Surrogate-model predictions for real and hypothetical materials (not first-principles results).

compound  symmetry  system  theory  remark  result
O12 Pd2 Th5  Cmmm  -  ML-r2SCAN  without LO-TO splitting  highest phonon wavenumber at q = 0 (without LO–TO splitting) 661 cm⁻¹
W  Im-3m  dilute As solute  ML-r2SCAN  -  solution enthalpy referenced to the pure solute element 1.93 eV
Co1 Mn1 Ni2(102)  P4/mmm  -  ML-r2SCAN  -  surface energy σ 2.26 J m-2
P-6m2 WN(0001) on Pm-3m KZnF3(110)  -  -  ML-r2SCAN+rVV10 with HSE06 band edges  this method failed a lab check  electron barrier height 2.07 eV
Ba1 Ca1 O2(101)  I4_1/amd  from the bulk band edges  ML-r2SCAN  -  ionization potential 3.10 eV
Hf1 O3 Sc2  P4/nmm  -  ML-r2SCAN  -  heat of formation -3.03 eV/atom
Bi8 Pd3 Rh1(10-11)  R-3  -  ML-r2SCAN  -  work function φ 4.25 eV
Rb6Ti2O7  P21/c  -  ML-r2SCAN  -  hole effective mass mh* 18.6 m0
β-Ga2O3 (001)/Ti5Si3 interface  -  -  ML-r2SCAN with HSE06 band edges  this method failed a lab check  electron barrier height -0.03 eV
Zn(0001) on NaCl(110) (rock salt structure)  -  -  ML-r2SCAN+rVV10 with HSE06 band edges  -  electron barrier height 2.83 eV
Bi2 O6 Pd1 Sr1  R3  -  ML-r2SCAN  without LO-TO splitting  highest phonon wavenumber at q = 0 (without LO–TO splitting) 588 cm⁻¹
Bi1 In1 O3  P2_1  -  ML-r2SCAN  -  high-frequency dielectric constant ε∞ (r2SCAN) 5.08
ScNb3C4  P3  -  ML-r2SCAN  -  heat of formation -0.68 eV/atom
La2 Pd3 Ru1 Si4(112)  P-4m2  -  ML-r2SCAN  -  surface energy σ 1.32 J m-2
Na2Pb(BO3)2  R-3  -  ML-HSE06  -  predicted Eg 3.30 eV
Na2TlBO3  Pmmn  neutral B vacancy, B-rich  ML-r2SCAN  -  formation energy E_f 8.24 eV
AlxGa1−xAs (x = 0.5625)/GaAs interface, pseudomorphic on InP(001)  -  -  ML-HSE06+SOC  this method failed a lab check  valence band lineup (first layer measured from the second layer) -0.32 eV
AlP0.4375Sb0.5625/AlSb on GaSb(110)  -  -  ML-HSE06+SOC  this method failed a lab check  conduction band lineup (second layer measured from the first layer) 0.48 eV
Fe1 Ni1 Rh2 Zn2  P-3m1  -  ML-r2SCAN  -  ħω_p 4.54 eV
Lu1 N3 W1(100)  P2_1/m  from the bulk band edges  ML-HSE06  -  ionization potential 5.68 eV
Zr6Zn9Co4Bi9  Pmm2  -  ML-r2SCAN  -  heat of formation -0.21 eV/atom
F6 In2 Mo1 Na1  Fm-3m  -  ML-r2SCAN+U  without LO-TO splitting  highest phonon wavenumber at q = 0 (without LO–TO splitting) 498 cm⁻¹
CsMnSbF6  Imma  -  ML-r2SCAN+U  -  incompressibility 34.8 GPa
In1 Ni1 Pt2  P4/mmm  -  ML-r2SCAN  -  ħω_p 4.36 eV
PtSe2 monolayer supported on Ag (110)  -  -  ML-r2SCAN+rVV10  -  work of separation without relaxation 0.93 J m-2
Si/Sn0.8B0.2O1.38N0.35 interface  -  -  ML-r2SCAN with hybrid band edges  a learned potential made the glass; this method failed a lab check  electron tunneling barrier -0.36 eV
pyrochlore Tm2Ti2O7  -  interstitial H (H_{i}), in the growth that favours it most  ML-r2SCAN with HSE06 band edges  further charges may be stable  midgap formation energy 0.57 eV
F5 Ni1 Rb2  I4mm  -  ML-HSE06  -  predicted Eg 3.28 eV
As9 Co12 Sc7 Si3  P6_3/mcm  -  ML-r2SCAN  -  ħω_p 1.61 eV
CaSn(BO3)2  R-3  N on O's site  ML-r2SCAN with HSE06 band edges  further charges may be stable  trap level Et − Ev (0/−1) 3.21 eV
Ca6TiIn  I4/mmm  -  ML-r2SCAN  -  heat of formation -0.04 eV/atom
La6 Ni1 Te5(001)  C2/m  -  ML-r2SCAN  -  H adsorption energy (r2SCAN) -0.89 eV